According to ML-r²SCAN+rVV10, Mg3H4O (space group R-3m) has a mean lattice thermal conductivity with one isotope of each element at 300 K by the Boltzmann equation in r2SCAN of 21.6 W/(m K).
According to an ML model of the study of adsorption in HSE06 (starting from r²SCAN's structures), the (100) surface of InPbSn (space group F-43m) has an adsorption energy of H by HSE06 of 0.29 eV.
At the ML-r²SCAN level, TaC/InP(110) shows an interface energy of 1.11 J/m².
According to an ML model of a dielectric-dependent hybrid + spin-orbit coupling, the β-Al$_{0.25}$In$_{0.5}$Ga$_{1.25}$O$_3$/β-(In$_{0.125}$Ga$_{0.875}$)$_2$O$_3$ interface, pseudomorphic on β-Ga$_2$O$_3$(001) (remark: this method failed a lab check) has a hole barrier from the first layer into the second of 0.17 eV.
At the ML-r²SCAN level, the (110) surface of GaAg(CO3)2 (space group Pm-3m) (from the bulk band edges) shows an ionization potential of 7.37 eV.
At the ML-r²SCAN and r²SCAN+rVV10 level, Cs$_2$SnSe$_2$S (space group C2/m) shows a static dielectric constant of 7.2.
According to ML-r²SCAN+rVV10, Al2Ge4O11 (space group P-1) (remark: without LO-TO splitting) has a highest zone-center phonon of 1049 cm-1.
According to ML-r²SCAN, ScPt$_9$Sb$_2$ (space group P4/mmm) has a bulk modulus of 208 GPa.